Estimates for ideal, clean interfaces

ML-predicted r2SCAN+rVV10 predicts that Pm-3m ZrRu(110) on Pm-3m LaMg(110) has a work of separation of 2.6 J/m².
ML-predicted r2SCAN+rVV10 predicts that KSmS2 (0001) (R-3m) deposited on Tl2PtCl6 (100) (Fm-3m) has a work of separation of 0.6 J/m².
ML-predicted r2SCAN+rVV10 gives TiAl (110) (P4/mmm) deposited on TiGe2 (111) (Fddd) a work of separation of 2.7 J/m².
ML-predicted r2SCAN+rVV10 gives Pnnm FeAs2(010) on Pnma YCuS2(001) a work of separation of 0.4 J/m².
ML-predicted r2SCAN+rVV10 predicts that Pnma IrSi(011) on P6/mmm FeSn(10-10) has a work of separation of 2.6 J/m².
ML-predicted r2SCAN+rVV10 predicts that Ba3SnO (100) (Pm-3m) deposited on Ir (111) (Fm-3m) has a work of separation of 2.5 J/m².
ML-predicted r2SCAN+rVV10 gives YPt2 (100) (Fd-3m) deposited on AlInP2 (112) (P-4m2) [zincblende (110)] (remark: this method failed a lab check: work of separation) a work of separation of 2.2 J/m².
ML-predicted r2SCAN+rVV10 gives Zr2Se (100) (Pnnm) deposited on RbHoS2 (0001) (R-3m) (remark: this method failed a lab check: work of separation) a work of separation of 0.3 J/m².
ML-predicted r2SCAN+rVV10 gives AuSn (10-10) (P63/mmc) deposited on LiPd (0001) (P-6m2) a work of separation of 2 J/m².
ML-predicted r2SCAN+rVV10 predicts that MnIr (110) (P4/mmm) deposited on GeSe (100) (Pnma) (remark: this method failed a lab check: work of separation) has a work of separation of 2 J/m².
ML-predicted r2SCAN+rVV10 gives TmAu (110) (Pm-3m) deposited on Pt2B (10-10) (P63/mmc) a work of separation of 3.5 J/m².
ML-predicted r2SCAN+rVV10 predicts that Ta3AlC2 (0001) (P63/mmc) deposited on Ca2Al2O5 (110) (Ima2) (remark: this method failed a lab check: work of separation) has a work of separation of 1.5 J/m².